According to ML-HSE06 hybrid DFT, Si0.57Ta0.32Sc0.11O2.105 glass (remark: a learned potential made the glass) has an estimated gap with tail states of 5.14 eV.